Properties predicted by machine learning for known or invented materials (not first-principles results):

When ordered Cd0.75Zn0.25Te (P3m1, no. 156) is calculated with ML-r2SCAN+rVV10 and r2SCAN, the frequency of the strongest IR mode is 149 cm^-1.